Estimates, from a fitted model

For each compound: ML-estimated volume per atom [Å³]; ML-estimated enthalpy of formation [eV/atom]
PuRb2I6 = 45.0 -1.50
U3Cs2S2O14 = 18.33 -2.63
UCaSi2O8 = 13.50 -3.26
UNiB5O11F = 10.18 -2.72
NpP0.92B0.08 = 21.9 -1.22
K2Ba2ThSe5 = 33.7 -2.00
Th3Pd = 28.6 -0.43
U3Co2H10C2O20 = 11.26 -1.85
NpLi5S6 = 18.60 -1.44
As4CsO16U2 (C2/c) = 15.92 -2.16
UBrO1.98F0.02 = 20.8 -2.95
U0.45Ce2.55InC0.934N0.025 = 25.7 -0.51
UCs2SI2O12 (P21/c) = 18.65 -1.72
U3Ga8Ni3Se2S22 = 21.9 -0.99
PuK4O5 = 17.83 -2.27
La3CuTh2O12 = 14.42 -3.29
PuH12I3O6 = 14.18 -1.17
V10Th3K10S36 = 24.8 -1.29
AuPaO4 = 13.81 -2.39
F12Ge2Th (C2/m) = 14.17 -3.16
FeHoTh3 = 27.9 -0.10
Na2ThCl6 = 27.5 -2.33
Hf7U4As6 = 20.5 -0.95